These calculated values have been blurred a little, so none is exact.

If you need the grain boundary segregation free energy for Ge in the Pt matrix (T = 650 K), approximate r2SCAN gives about -0.50 eV.
The table lists the approximate r2SCAN grain boundary segregation free energy for Sc in hcp Co at 850 K as about -0.7 eV.
The value we adopt for the approximate r2SCAN grain boundary segregation free energy of C in Mo at 500 K is -2.02 eV.
For Pd in the Mo matrix (T = 900 K), the grain boundary segregation free energy expected from approximate r2SCAN is -0.93 eV.
Estimated grain boundary segregation free energy for Bi in the W matrix (T = 600 K) (approximate r2SCAN): -2.37 eV.
The predicted grain boundary segregation free energy for Cr in the Ti matrix (T = 450 K), using approximate r2SCAN, is about -0.06 eV.
The approximate r2SCAN result for the grain boundary segregation free energy of Tl in the Ti matrix (T = 600 K) is about -0.5 eV.
For Re in the Al matrix (T = 550 K), we find the approximate r2SCAN grain boundary segregation free energy to be -0.40 eV.
Approximate r2SCAN puts the grain boundary segregation free energy for Os in Pd at 500 K at -0.4 eV.
Going by approximate r2SCAN, the grain boundary segregation free energy for Be in the Al matrix (T = 700 K) should be -0.27 eV.
Within the approximate r2SCAN approximation, the grain boundary segregation free energy for Cr in the Ti matrix (T = 450 K) takes the value -0.29 eV.
Here the grain boundary segregation free energy for Re in the Pt matrix (T = 500 K) is given by approximate r2SCAN as about -0.24 eV.
According to approximate r2SCAN, the grain boundary segregation free energy for C in the Au matrix (T = 500 K) equals -0.01 eV.
We consider Be in Al at 700 K, for which the approximate r2SCAN grain boundary segregation free energy is about -0.43 eV.
